crystal	symmetry	theory	E_bind of the hole polaron [meV]
TiCoBi	F-43m	ML-r2SCAN meta-GGA	13
Ba3UO6	P21/c	ML-r2SCAN meta-GGA	254
TlAlZrSe4	Aea2	ML-r²SCAN+rVV10 and r²SCAN	39
AlInGa3SbP4	P-43m	ML-r2SCAN meta-GGA	10
KSmSe2	R-3m	ML-r²SCAN+rVV10 and r²SCAN	53
Ra2Sc2O5	C2/m	ML-r2SCAN meta-GGA	268
Eu2Pt2O7	Fd-3m	ML-r2SCAN meta-GGA	72
GaB2N3	Cc	ML-r2SCAN meta-GGA	132
Zn3CdSe4	P-43m	ML-r2SCAN meta-GGA	27
Li2Zn2GeSb2Te8	P21/c	ML-r2SCAN meta-GGA	16
Bi2Se2S	R3m	ML-r²SCAN+rVV10 and r²SCAN	22
NiTeS3	Pnma	ML-r²SCAN+rVV10 and r²SCAN	12
Sr3GaCoO6	R-3c	ML-r2SCAN meta-GGA	258
LaV9Sb3S14	Fdd2	ML-r²SCAN+rVV10 and r²SCAN	18
sodium bismuth disulfide (NaBiS2)	Ccc2	ML-r²SCAN+rVV10 and r²SCAN	57
Cs2HgH6	P21/m	ML-r2SCAN meta-GGA	195